formula & space group & case & method & result \\
\hline
orthorhombic Sc$_2$CrC$_3$ & Pbam & - & ML-DFT (r2SCAN) & spin polarization P of the electric current 3 % \\
Ba2CaSn3F12 & Cm & at 300 K & ML-r²SCAN+U & median relaxation time of heat-carrying phonons 4 ps \\
Ca2Pd3InGe4 & P-4m2 & - & ML-DFT (r2SCAN) & imaginary part of the relative permittivity at 633 nm 11 \\
orthorhombic Ag$_3$POS$_3$ & Cmc2$_1$ & - & ML-DFT (r2SCAN) & e⁻ polaron binding energy 28 meV \\